Calculated results with some random noise added

approximate HSE06 run on 4H-SiC (P63mc), S atom occupying a C site beside S on the C site finished: energy of the +3/+2 transition above the valence band top = 2.01 eV